1. Au₂SbTe₂ (space group P3̄m1), V_Au× defect, Au-rich conditions: ML-r2SCAN meta-GGA energy of formation 0.22 eV
2. La₆SbBr₈ (space group R3̄), V_Br× defect, Br-rich conditions: ML-r2SCAN+rVV10 energy of formation 3.83 eV
3. Y₂IrSi (space group P2₁/m), V_Si× defect, Si-rich conditions: ML-r2SCAN meta-GGA energy of formation 2.70 eV
4. BaSe₃ (barium triselenide) (space group P4̄2₁m), V_Ba× defect, Ba-rich conditions: ML-r2SCAN+rVV10 energy of formation 6.88 eV
5. CaLa₂ZrSe₆ (space group P3̄1m), V_Se× defect, Se-rich conditions: ML-r2SCAN meta-GGA energy of formation 4.12 eV
6. ordered Ga₁.₅Al₀.₅O₃ (space group R3̄), V_O× defect, O-rich conditions: ML-r2SCAN meta-GGA energy of formation 5.47 eV
7. Ca8TaV3O18 (space group Pc), neutral O vacancy, O-rich: ML-r2SCAN meta-GGA energy of formation 4.06 eV
8. LiGe₂N₃ (space group Cmc2₁), V_N× defect, N-rich conditions: ML-r2SCAN meta-GGA energy of formation 2.67 eV
9. Zn3V2O8 (space group Pmc21), neutral O vacancy, O-rich: ML-r2SCAN meta-GGA energy of formation 4.30 eV
10. Ag₂LiAsSe₄ (space group I4̄2m), V_Ag× defect, Ag-rich conditions: ML-r2SCAN+rVV10 energy of formation 0.49 eV
11. ScNbO₄ (scandium niobate) (space group P2/c), V_O× defect, O-rich conditions: ML-r2SCAN meta-GGA energy of formation 6.18 eV
12. Am₂V₃Ga₂BiO₁₂ (space group Cm), Vac_O× defect, O-rich conditions: ML-r2SCAN meta-GGA energy of formation 4.51 eV
13. Ba₂MnSi₃ (space group P6̄2m), V_Ba× defect, Ba-rich conditions: ML-r2SCAN meta-GGA energy of formation 2.58 eV
14. La2FeP3O12 (space group C2221), neutral Fe vacancy, Fe-rich: ML-r2SCAN+U energy of formation 9.24 eV
15. Bi₄As₂Se₃ (space group P3̄m1), V_Se× defect, Se-rich conditions: ML-r2SCAN meta-GGA energy of formation 1.64 eV
16. Al₄NbC₄ (space group I4/m), V_C× defect, C-rich conditions: ML-r2SCAN meta-GGA energy of formation 0.65 eV
17. FrUO₃F (space group Imma), V_Fr× defect, Fr-rich conditions: ML-r2SCAN+rVV10 energy of formation 5.12 eV
18. Ti₉TeSe₁₇ (space group Cm), V_Ti× defect, Ti-rich conditions: ML-r2SCAN+rVV10 energy of formation 4.70 eV
19. HfS₂ (hafnium disulphide) (space group P1̄), V_Hf× defect, Hf-rich conditions: ML-r2SCAN+rVV10 energy of formation 8.00 eV
20. Ga₂RuOS₂ (space group Cm), V_O× defect, O-rich conditions: ML-r2SCAN meta-GGA energy of formation 3.77 eV
21. B₂Te₃ (space group I4̄3m), V_Te× defect, Te-rich conditions: ML-r2SCAN+rVV10 energy of formation 2.34 eV
22. MnAlOSe (space group P2₁/m), V_Mn× defect, Mn-rich conditions: ML-r2SCAN meta-GGA energy of formation 1.11 eV
23. In (indium) (space group I4₁/amd), V_In× defect, In-rich conditions: ML-r2SCAN meta-GGA energy of formation 0.31 eV
24. RbBiSe₂ (space group P1̄), V_Se× defect, Se-rich conditions: ML-r2SCAN+rVV10 energy of formation 1.94 eV